compound	space group	functional	bulk modulus [GPa]
NiRhSi2	Fmmm	ML-r²SCAN	199
MnIr9	P4/m	ML-r²SCAN	335
Sr12Cd4Sn3HgTe20	C2/m	ML-r²SCAN	34.8
TiNbAu	P4/nmm	ML-r²SCAN	161
LaAu2AlSn	P4/nmm	ML-r²SCAN	97
BaCu3O4	P2/c	ML-r²SCAN	89
KLi2Sr3Ag2Po2Te6	Cmm2	ML-r²SCAN+rVV10	34.5
ScMnSe4	Pbam	ML-r²SCAN	35.6
BaPbHf2(BS3)4	R32	ML-r²SCAN	44.4
Ba2IrPdGa6	R-3m	ML-r²SCAN	75
YGaTe	P4/nmm	ML-r²SCAN+rVV10	58
BaSr6Ag2	C2/m	ML-r²SCAN	13.8